Surrogate-model predictions

Calculations on MAX-phase Ti<sub>2</sub>AlN(0001)/trigonal CaCd<sub>2</sub>Sb<sub>2</sub>(0001) with ML-predicted r2SCAN+rVV10 (remark: this method failed a lab check: work of separation) yield a W<sub>sep</sub> of 2.58 J/m2.
With ML-predicted r2SCAN+rVV10, we obtain for orthorhombic Ta<sub>5</sub>B<sub>6</sub>(010)/trirutile Bi<sub>2</sub>MgO<sub>6</sub>(100) (remark: this method failed a lab check: work of separation) a W<sub>sep</sub> of 4.48 J/m2.
With ML-predicted r2SCAN+rVV10, we obtain for hexagonal CdSe(11-20)/orthorhombic Cd<sub>2</sub>GeAs<sub>4</sub>(001) a W<sub>sep</sub> of 0.43 J/m2.
Calculations on monoclinic Co<sub>2</sub>Al<sub>9</sub>(101)/hexagonal Tc(0001) with ML-predicted r2SCAN+rVV10 yield a W<sub>sep</sub> of 4.01 J/m2.